Machine-learning estimates, not calculations

{"formula": "CaCN2(01-12) (R-3m) on top of YAlO3(100) (Pnma)", "xc": "surrogate r2SCAN+rVV10", "W_sep [J m-2]": 1.64}
{"formula": "Sr2Nb2O7(010) (Cmc21) on top of TmOI(001) (P4/nmm)", "xc": "surrogate r2SCAN+rVV10", "W_sep [J m-2]": 0.3}
{"formula": "Pm-3m RuAl(100) on I4/mmm Sr3Ti2O7(001)", "xc": "surrogate r2SCAN+rVV10", "remark": "this method failed a lab check: work of separation", "W_sep [J m-2]": 1.57}
{"formula": "GaAs(110) (F-43m) on top of CaGa2As2(11-20) (R-3m)", "xc": "surrogate r2SCAN+rVV10", "W_sep [J m-2]": 0.85}
{"formula": "Hf(0001) (P63/mmc) on top of NiSi2(110) (Fm-3m)", "xc": "surrogate r2SCAN+rVV10", "W_sep [J m-2]": 3.77}
{"formula": "Rh2P(100) (Fm-3m) on top of TiAlN2(110) (P4/mmm) [rock salt (100)]", "xc": "surrogate r2SCAN+rVV10", "W_sep [J m-2]": 3.31}
{"formula": "TiSi(001) (Pnma) on top of ScB2(0001) (P6/mmm)", "xc": "surrogate r2SCAN+rVV10", "W_sep [J m-2]": 3.85}
{"formula": "Mo5Si3(100) (I4/mcm) on top of BaMoO3(110) (Pm-3m)", "xc": "surrogate r2SCAN+rVV10", "W_sep [J m-2]": 2.13}
{"formula": "TiS3(001) (P21/m) on top of SrCO3(101) (Pnma)", "xc": "surrogate r2SCAN+rVV10", "W_sep [J m-2]": 0.27}
{"formula": "RuSi(110) (P213) on top of SiGe(110) (F-43m)", "xc": "surrogate r2SCAN+rVV10", "W_sep [J m-2]": 2.94}
{"formula": "TiAl3(001) (I4/mmm) on top of RbSmSe2(10-14) (R-3m)", "xc": "surrogate r2SCAN+rVV10", "remark": "this method failed a lab check: work of separation", "W_sep [J m-2]": 1.11}
{"formula": "HfSi2(010) (Cmcm) on top of ScAl3(100) (Pm-3m)", "xc": "surrogate r2SCAN+rVV10", "W_sep [J m-2]": 2.88}
{"formula": "NdHg(111) (Pm-3m) on top of SrSb2O6(11-20) (P-31m)", "xc": "surrogate r2SCAN+rVV10", "remark": "this method failed a lab check: work of separation", "W_sep [J m-2]": 3.39}
{"formula": "Ba3Nb2O8(01-12) (R-3m) on top of AlInAs2(100) (P-4m2) [zincblende (110)]", "xc": "surrogate r2SCAN+rVV10", "W_sep [J m-2]": 1.43}
{"formula": "Pd(110) (Fm-3m) on top of Si3N4(10-10) (P31c)", "xc": "surrogate r2SCAN+rVV10", "remark": "this method failed a lab check: work of separation", "W_sep [J m-2]": 2.58}
{"formula": "Co2Al9(001) (P21/c) on top of Ti2AlN(0001) (P63/mmc)", "xc": "surrogate r2SCAN+rVV10", "W_sep [J m-2]": 4.22}
{"formula": "SrNb6O16(010) (Amm2) on top of NaInSe2(01-12) (R-3m)", "xc": "surrogate r2SCAN+rVV10", "W_sep [J m-2]": 0.87}
{"formula": "Fd-3m YNi2(111) on P63/mmc Ta2GaC(0001)", "xc": "surrogate r2SCAN+rVV10", "W_sep [J m-2]": 3.62}
{"formula": "CoF2(110) (P42/mnm) on top of BaMg2As2(0001) (P-3m1)", "xc": "surrogate r2SCAN+rVV10", "W_sep [J m-2]": 0.98}
{"formula": "I-42d CuInS2(101) on Fd-3m Ge(110)", "xc": "surrogate r2SCAN+rVV10", "W_sep [J m-2]": 1.24}
{"formula": "CoAl(110) (Pm-3m) on top of YP(100) (Fm-3m)", "xc": "surrogate r2SCAN+rVV10", "W_sep [J m-2]": 1.92}
{"formula": "Cu3Sn(021) (Pmmn) on top of FeRh(110) (Pm-3m)", "xc": "surrogate r2SCAN+rVV10", "W_sep [J m-2]": 2.97}
{"formula": "Pt2Si(101) (I4/mmm) on top of W2C(010) (Pbcn)", "xc": "surrogate r2SCAN+rVV10", "W_sep [J m-2]": 3.83}
{"formula": "ZrNi3(10-10) (P63/mmc) on top of PtSb(10-10) (P63/mmc)", "xc": "surrogate r2SCAN+rVV10", "W_sep [J m-2]": 2.49}